Estimated by a model fitted to DFT

A B atom occupying an Al lattice site complexed with a Ti atom occupying a La lattice site in rhombohedral lanthanum aluminium oxide [R-3c, No. 167] was studied in ML-estimated HSE06 hybrid DFT (remark: shallow levels aren't counted), where its transition level above valence band (+2/+1) equals 0.47 eV.

Within ML-predicted HSE06 hybrid DFT, interstitial F next to interstitial vanadium (V, which isn't a vacancy) in diamond cubic Si [Fd-3m] is found to have a binding energy (positive if they attract) (between neutral defects) of 1.82 eV.

Within ML-predicted HSE06 hybrid DFT, Sn on Si's site next to Y on Si's site in alpha-quartz SiO2 [P3221] (remark: shallow levels aren't counted) is found to have a transition level above valence band (0/-1) of 2.28 eV.

An In atom occupying a Hf lattice site complexed with an interstitial vanadium atom in monoclinic hafnium(IV) oxide [P2_1/c, No. 14] was studied in ML-predicted HSE06 hybrid DFT (remark: shallow levels aren't counted), where its transition level above valence band (0/-1) equals 4.27 eV.

Diffusion of the Cr_N-V_N complex in titanium(III) nitride [Fm-3m, No. 225] (rock-salt) was studied in surrogate r2SCAN meta-GGA, where its migration barrier equals 3.67 eV.

A C antisite on the Si site complexed with an interstitial Co atom in 4H-carborundum [P6_3mc, No. 186] was studied in ML-estimated HSE06 hybrid DFT, where its binding energy (positive if they attract) (Fermi level at the valence band's top) equals 1.4 eV.

An Ag atom occupying a Ga lattice site complexed with a Ga-site vacancy in β-gallium sesquioxide [C2/m, No. 12] was studied in estimated HSE06 hybrid DFT, where its binding energy (positive if they attract) (Ag_Ga(-1) + v_Ga(+1) → Ag_Ga–v_Ga(0)) equals 1.38 eV.

Ta migration by the interstitial mechanism in ZnSe [F-43m] (zinc-blende, charge +4) was studied in ML-predicted r2SCAN meta-GGA, where its migration barrier equals 1.52 eV.

A La atom occupying a Hf lattice site complexed with a Ti atom occupying a Zr lattice site in ordered Hf0.5Zr0.5O2 [Pc, No. 7] (an ordered alloy) was studied in estimated HSE06 hybrid DFT, where its binding energy (positive if they attract) (La_Hf(+1) + Ti_Zr(0) → La_Hf–Ti_Zr(+1)) equals 0.44 eV.

Within ML-HSE06 hybrid DFT, Se on S's site next to interstitial Cu in 2H-MoS2 [P63/mmc] is found to have a binding energy (positive if they attract) (between neutral defects) of 0 eV.

Within ML-estimated HSE06 hybrid DFT, a Br atom occupying a Si lattice site complexed with an interstitial Fe atom in zinc-blende Si0.5Ge0.5 (an ordered alloy) (remark: shallow levels aren't counted) is found to have a transition level above valence band (+3/+2) of 0.09 eV.

Within estimated HSE06 hybrid DFT, a Sr atom occupying a Si lattice site complexed with a Zr atom occupying a Si lattice site in beta-trisilicon tetranitride [P6_3/m, No. 176] (remark: shallow levels aren't counted) is found to have a transition level above valence band (0/-1) of 1.75 eV.